These calculated values have been blurred a little, so none is exact.

According to approximate HSE06 + SOC, the electron Schottky barrier shift Δφ_Bn for the In-for-Si substitution in layer 1 of a-Ti0.50Si0.50/Si interface sample 3 (site 3, NN: 4 Ti + 3 Si) equals 0.1 eV.
Here the ΔE_seg (bulk Ge → interface) for F as an interstitial at the interface of Ge on Si(111) (1.95×10¹⁴ per cm²) (remark: another sort of site lies lower) is given by approximate HSE as -0.03 eV.
The approximate HSE number for the pairing energy (energy cost of separating the pair) for (Al_Hf-Ta_Hf)^0 formed from Al_Hf^- + Ta_Hf^+ of a complex of substitutional aluminum on the hafnium site and substitutional tantalum on the hafnium site in monoclinic HfO2 is 0.3 eV.
Result for S_Ge at the GaAs/Ge(110) heterointerface (1.46×10¹⁴ per cm²) (remark: another sort of site lies lower), approximate HSE level, ΔE_seg (bulk Ge → interface): -0.5 eV.
For a complex of substitutional gallium on the aluminum site and substitutional magnesium on the aluminum site in α-Al2O3 (R-3c, No. 167), the pairing energy (energy cost of separating the pair) for neutral pair from neutral constituents expected from approximate HSE is about -0.14 eV.
Within approximate r²SCAN, the migration barrier E_m in the [0 0 1] direction for tantalum hopping between interstitial positions in polar orthorhombic HfO2 (5+ charge state) comes to about 2.2 eV.
Approximate PBE0 puts the pairing energy (energy cost of separating the pair) for (F_O-H_i)^0 formed from F_O^+ + H_i^- for a complex of substitutional fluorine on the oxygen site and the hydrogen interstitial in baddeleyite (ZrO2) at 0.26 eV.
The predicted pairing energy (energy cost of separating the pair) for E_F at the VBM for Ti on Si's site next to interstitial N in 4H-SiC (P63mc) (remark: Ti_Si–N_i can rearrange into a lower defect; N_i can rearrange into a lower defect), using approximate HSE, is 0.9 eV.
In this work, the migration barrier in the (0 0 1) plane for In migration by the interstitial mechanism in WS2 (P63/mmc, bulk 2H, charge +1) (remark: r2SCAN's barrier changed by -0.28 eV from the smaller supercell to the larger, so it may not be converged in the cell's size) at the approximate r²SCAN level is about 1.96 eV.
